Machine-learning estimates, not calculations

With ML-estimated r2SCAN+rVV10, we obtain for a film of tetragonal LaOBr(001) on orthorhombic PbO(100) a work per unit area to separate the interface into two free surfaces of 0.23 J/m².
Calculations on a film of orthorhombic YGe(010) on cubic ZnTe(110) with ML-estimated r2SCAN+rVV10 (remark: this method failed a lab check: work of separation) yield a work per unit area to separate the interface into two free surfaces of 1.06 J/m².
Calculations on Pmmn Cu3Ge(100) on Pm-3m PrHg(110) with ML-estimated r2SCAN+rVV10 yield a work per unit area to separate the interface into two free surfaces of 2.21 J/m².
Calculations on a film of face-centered cubic Rh(111) on cubic InSb(110) with ML-estimated r2SCAN+rVV10 (remark: this method failed a lab check: work of separation) yield a work per unit area to separate the interface into two free surfaces of 2.23 J/m².